MgSiO3 [P21], (201) surface / ML-r2SCAN meta-GGA / surface energy: 1.1 J/m²